ML estimates for materials that may not exist

Calculations on K$_2$Y$_2$PdF$_{12}$ (P6$_3$mc, No. 186) with ML-r2SCAN + SOC yield a conduction spin splitting of 0.0 meV.
Calculations on Cs5GeAs3 (Pnma) with ML-r2SCAN + SOC yield a conduction spin splitting of 0.0 meV.
With ML-r2SCAN + SOC, we obtain for RbClO4 (Pnma) a conduction spin splitting of 0.0 meV.
With ML-r2SCAN + SOC, we obtain for Pb5Zr3Pt2O15 (R3m) a conduction spin splitting of 0.8 meV.
Calculations on C$_{14}$H$_{10}$BrN$_3$ (Cc, No. 9) with ML-r2SCAN + SOC yield a conduction spin splitting of 0.0 meV.
Calculations on Hg$_2$ZnF$_6$ (P$\bar{1}$, No. 2) with ML-r2SCAN + SOC yield a conduction spin splitting of 0.0 meV.
With ML-r2SCAN + SOC, we obtain for Na$_2$Re$_3$Se$_6$ (Pnn2, No. 34) a conduction spin splitting of 4.7 meV.
With ML-r2SCAN + SOC, we obtain for Rb$_2$Li$_2$SiO$_4$ (C2/m, No. 12) a conduction spin splitting of 0.0 meV.
Calculations on Fr$_3$CsTlSbCl$_{12}$ (C2, No. 5) with ML-r2SCAN + SOC yield a conduction spin splitting of 0.1 meV.
Calculations on ordered AgTe$_{0.5}$S$_{1.5}$ (Cc, No. 9) with ML-r2SCAN + SOC yield a conduction spin splitting of 37.9 meV.
Calculations on Ba$_2$Sb$_2$O$_6$(O$_2$) (P$\bar{1}$, No. 2) with ML-r2SCAN + SOC yield a conduction spin splitting of 0.0 meV.
With ML-r2SCAN + SOC, we obtain for Cs3Ag11HgS8 (C2/m) a conduction spin splitting of 0.0 meV.
Calculations on Bi3SBr7 (P3m1) with ML-r2SCAN + SOC yield a conduction spin splitting of 19.2 meV.
Calculations on Y$_3$BeNiSb$_3$O$_{12}$ (Cmm2, No. 35) with ML-r2SCAN + SOC yield a conduction spin splitting of 0.0 meV.
Calculations on Li2AlBS4 (I-4) with ML-r2SCAN + SOC yield a conduction spin splitting of 0.0 meV.
With ML-r2SCAN + SOC, we obtain for C$_{18}$H$_{13}$I (P$\bar{1}$, No. 2) a conduction spin splitting of 0.0 meV.
With ML-r2SCAN + SOC, we obtain for Pb2P2S6 (P21/c) a conduction spin splitting of 0.0 meV.
Calculations on LiZrF5 (C2/c) with ML-r2SCAN + SOC yield a conduction spin splitting of 0.0 meV.
With ML-r2SCAN + SOC, we obtain for Rb$_6$HgSe$_4$ (P6$_3$mc, No. 186) a conduction spin splitting of 0.0 meV.
Calculations on Tl2WOF4 (Cmcm) with ML-r2SCAN + SOC yield a conduction spin splitting of 0.0 meV.
With ML-r2SCAN + SOC, we obtain for K$_2$NaPaS$_4$ (P2/m, No. 10) a conduction spin splitting of 0.0 meV.
Calculations on BaBeGa$_2$Ag$_2$S$_6$ (P$\bar{1}$, No. 2) with ML-r2SCAN + SOC yield a conduction spin splitting of 0.0 meV.
With ML-r2SCAN + SOC, we obtain for GaVO$_2$Se$_2$ (C2, No. 5) a conduction spin splitting of 0.9 meV.
Calculations on Cs$_2$KInF$_6$ (Fm$\bar{3}$m, No. 225) with ML-r2SCAN + SOC yield a conduction spin splitting of 0.0 meV.